Rough figures, taken from calculations and perturbed at random

Compound  Symmetry  System  Method  Remark  Result
wurtzite GaN  -  nearest-neighbor pair of an In_Ga substitution and Fe in place of one Ga atom  approximate HSE06  -  E(0/-1) − E_VBM 3.18 eV
diamond cubic Si  Fd-3m  germanium at a silicon site paired with a N_i interstitial  approximate HSE06  -  pair binding energy for a Fermi level at the conduction band's bottom -0.25 eV
m-ZrO2  -  nearest-neighbor pair of Y replacing a Zr atom and Nb substituting for Zr  approximate HSE06  -  E(+1/0) − E_VBM 0.29 eV
WS2  P63/mmc  interstitial Si atoms [+2], bulk 2H  approximate r2SCAN  r2SCAN's barrier changed by -0.11 eV from the smaller supercell to the larger, so it may not be converged in the cell's size  activation energy for migration (within the (0 0 1) plane) 1.08 eV
ZnTe  F-43m  Be hopping via vacancies, zinc-blende, on Zn's site, paired with a vacancy of Zn, charge -2  approximate r2SCAN  -  migration barrier (in all three dimensions) 1.54 eV
fluorite CaF2  -  Y at a site normally held by Ca in the first coordination shell of the Y_Ca substitutional defect  approximate HSE06  the host may rearrange around Y_Ca–Y_Ca(0); the host may rearrange around Y_Ca–Y_Ca(-1)  0/-1 charge-state transition energy above the VBM 8.75 eV
cubic Y2O3  -  Al_Y-H_i complex  approximate HSE06  -  pair binding energy at total charge +1 0.11 eV
4H-SiC  P63mc  P on C's site next to Sc on Si's site  approximate HSE06  -  binding energy for P_C(+1) + Sc_Si(-1) → P_C–Sc_Si(0) 0.81 eV
HfSiO4  I41/amd  1NN complex of the Hf monovacancy with P on the Si sublattice  approximate HSE06  P_Si–v_Hf(-5) may not be converged; P_Si–v_Hf can rearrange into a lower defect  transition level above valence band (-3/-5) 6.78 eV
Hf0.5Zr0.5O2 in hafnia's polar orthorhombic form, with Hf and Zr in alternate (001) planes  -  Ga on Hf's site next to interstitial H  approximate HSE06  -  binding energy with the Fermi level at mid-gap 0.69 eV
Nb  Im-3m  Ru_Nb + V_Nb complex, bcc  approximate r2SCAN  -  diffusion barrier (in all three dimensions) 2.1 eV
corundum (Al2O3)  -  Mg in place of one Al atom next to Zr substituting for Al  approximate HSE06  -  transition level for +1/0 relative to the VBM 0.26 eV